Wherever a method is named below, the value is a machine-learned estimate of what it would give, not a calculation or measurement. Some random noise has been added.

Question: For Se occupying one O site and the Ag interstitial in adjacent positions in the orthorhombic Si2N2O lattice, what is the binding energy (drop in energy from two distant neutral defects to one neutral pair) in estimated HSE06? Answer: 0.1 eV.
Checked the estimated HSE06 pair stabilization energy (energy saved by combining two neutral defects into a neutral complex) for Si2N2O with As at a site normally held by O sitting right next to the O interstitial and got 1.8 eV.
With exchange and correlation described by estimated HSE06, the defect-pair binding energy for a vacant In site and the Pt interstitial in adjacent positions in the crystalline InGaZnO4, with Ga and Zn ordered in rows lattice (remark: all defects neutral) is 8.2 eV.
The estimated HSE06 number for the neutral complex binding energy of an added Al atom on top of the layer next to substitutional P on the Se site in monolayer WSe2 is about 2.30 eV.
System: substitutional Sn on the In site and the Ge-on-Zn substitution on neighbouring sites in crystalline InGaZnO4, with Ga and Zn ordered in rows (remark: all defects neutral); functional: estimated HSE06; pair binding energy: -0.34 eV.
